Q: What does ML-r²SCAN with HSE06 band edges give for Mg on Ga's site in GaAl2N3 (Cm) (remark: further charges may be stable)?
A: The (0/1-) thermodynamic transition level above the valence band edge is 0.89 eV.

Task: estimate the ML-DD-RSH-CAM result for a silicon antisite on the tellurium site ($\mathrm{Si_{Te}}$) in Na$_2$HgSiTe$_4$ (I$\bar{4}$) (remark: further charges may be stable).
Answer: (0/1-) thermodynamic transition level above the valence band edge 1.44 eV

Task: estimate the ML-r²SCAN with HSE06 band edges result for Tm on Y's site in Y2SiO5 (P21/c) (remark: further charges may be stable; 4f levels left out).
Answer: (0/1-) thermodynamic transition level above the valence band edge 6.05 eV

Q: What does ML-r²SCAN with HSE06 band edges give for selenium replacing sulfur ($\mathrm{Se_{S}}$) in AgPS (Pnma) (remark: further charges may be stable)?
A: The (0/1-) thermodynamic transition level above the valence band edge is 0.93 eV.

Task: estimate the ML-hybrid DFT (HSE06) result for N on S's site in KBi2CuS4 (Cmc21) (remark: further charges may be stable).
Answer: (0/1-) thermodynamic transition level above the valence band edge 0.25 eV

Task: estimate the ML-hybrid DFT (HSE06) result for a titanium antisite on the sulfur site ($\mathrm{Ti_{S}}$) in K$_2$TiS$_3$ (Imm2) (remark: further charges may be stable).
Answer: (0/1-) thermodynamic transition level above the valence band edge 2.21 eV

Task: estimate the ML-r²SCAN with HSE06 band edges result for a vanadium interstitial in Cu$_3$VS$_4$ (P$\bar{4}$3m) (remark: further charges may be stable).
Answer: (0/1-) thermodynamic transition level above the valence band edge 1.64 eV

Task: estimate the ML-hybrid DFT (HSE06) result for nitrogen replacing oxygen ($\mathrm{N_{O}}$) in V$_2$O$_3$(SeO$_4$)$_2$ (C2/c) (remark: further charges may be stable).
Answer: (0/1-) thermodynamic transition level above the valence band edge 2.50 eV

Task: estimate the ML-r²SCAN+rVV10 with HSE06 band edges result for nitrogen replacing selenium ($\mathrm{N_{Se}}$) in Cs$_2$VTe$_2$Se (C2/m) (remark: further charges may be stable).
Answer: (0/1-) thermodynamic transition level above the valence band edge 1.20 eV

Q: What does ML-hybrid DFT (HSE06) give for nickel replacing indium ($\mathrm{Ni_{In}}$) in InF$_3$ (indium fluoride) (R$\bar{3}$c) (remark: further charges may be stable)?
A: The (0/1-) thermodynamic transition level above the valence band edge is 2.68 eV.

Task: estimate the ML-hybrid DFT (HSE06) result for a beryllium antisite on the tellurium site ($\mathrm{Be_{Te}}$) in Mg$_3$BeTe$_4$ (P$\bar{4}$m2) (remark: further charges may be stable).
Answer: (0/1-) thermodynamic transition level above the valence band edge 2.24 eV

Task: estimate the ML-r²SCAN with HSE06 band edges result for an antimony interstitial ($\mathrm{Sb_{i}}$) in GaAl$_4$Sb$_5$ (Cc) (remark: further charges may be stable).
Answer: (0/1-) thermodynamic transition level above the valence band edge 0.78 eV

Q: What does ML-DD-RSH-CAM give for the selenium vacancy ($\mathrm{V_{Se}}$) in AgLuSeS (I2$_1$2$_1$2$_1$) (remark: further charges may be stable)?
A: The (0/1-) thermodynamic transition level above the valence band edge is 2.30 eV.

Q: What does ML-hybrid DFT (HSE06) give for phosphorus replacing gallium ($\mathrm{P_{Ga}}$) in AgCd$_2$GaS$_4$ (I$\bar{4}$2m) (remark: further charges may be stable)?
A: The (0/1-) thermodynamic transition level above the valence band edge is 2.30 eV.

Q: What does ML-r²SCAN with HSE06 band edges give for C on N's site in P4ON6 (Pnnm) (remark: further charges may be stable)?
A: The (0/1-) thermodynamic transition level above the valence band edge is 2.31 eV.

Task: estimate the ML-r²SCAN with HSE06 band edges result for Li on Cu's site in Cu3NbSe4 (I-42m) (remark: further charges may be stable).
Answer: (0/1-) thermodynamic transition level above the valence band edge 1.35 eV